Estimated by a model fitted to DFT

estimated r2SCAN+rVV10 run on hexagonal YCu5(10-10) on cubic PrHg(100) finished: interfacial work of separation = 2.44 J/m^2
estimated r2SCAN+rVV10 run on C2/m CoGe(100) on Pnna SnWO4(010) (remark: this method failed a lab check: work of separation) finished: interfacial work of separation = 1.08 J/m^2
estimated r2SCAN+rVV10 run on cubic RuAl(111) on orthorhombic Y3TaO7(110) (remark: this method failed a lab check: work of separation) finished: interfacial work of separation = 1.84 J/m^2
estimated r2SCAN+rVV10 run on cubic TiC(100) on orthorhombic FeAs2(010) (remark: this method failed a lab check: work of separation) finished: interfacial work of separation = 1.28 J/m^2
estimated r2SCAN+rVV10 run on tetragonal TbPO4(110) on rhombohedral CuInO2(01-12) finished: interfacial work of separation = 0.88 J/m^2
estimated r2SCAN+rVV10 run on Fm-3m Cs2SnCl6(100) on R-3c IrF3(10-14) finished: interfacial work of separation = 0.79 J/m^2
estimated r2SCAN+rVV10 run on tetragonal TaRu(111) on tetragonal La2BiO2(101) finished: interfacial work of separation = 2.65 J/m^2
estimated r2SCAN+rVV10 run on tetragonal Hf3Si2(100) on orthorhombic Ta3N5(001) (remark: this method failed a lab check: work of separation) finished: interfacial work of separation = 2.95 J/m^2
estimated r2SCAN+rVV10 run on Cmme Pb2OClF(010) on P4/nmm BiOBr(001) finished: interfacial work of separation = 0.25 J/m^2
estimated r2SCAN+rVV10 run on Pm-3m Ba3SnO(110) on R-3c LaAlO3(11-20) (remark: this method failed a lab check: work of separation) finished: interfacial work of separation = 0.87 J/m^2
estimated r2SCAN+rVV10 run on orthorhombic CoGe2(201) on hexagonal Nb2GaC(0001) finished: interfacial work of separation = 4.5 J/m^2
estimated r2SCAN+rVV10 run on Pbcn Rh2O3(100) on Ia-3 Ho2O3(100) finished: interfacial work of separation = 1.64 J/m^2
estimated r2SCAN+rVV10 run on CuPd(110) on ZrSiO4(101) (zircon structure) (remark: this method failed a lab check: a work of adhesion's change between two substrates) finished: interfacial work of separation = 1.3 J/m^2
estimated r2SCAN+rVV10 run on Sb(0001) on top of TaN(10−10) (tungsten carbide structure) (remark: this method has passed no lab check, and failed one on pairs that react) finished: interfacial work of separation = 0.51 J/m^2
estimated r2SCAN+rVV10 run on rhombohedral KSmS2(10-14) on tetragonal Ba3TiS5(001) finished: interfacial work of separation = 0.58 J/m^2
estimated r2SCAN+rVV10 run on cubic YZn(110) on rhombohedral AlF3(11-20) (remark: this method failed a lab check: work of separation) finished: interfacial work of separation = 1.44 J/m^2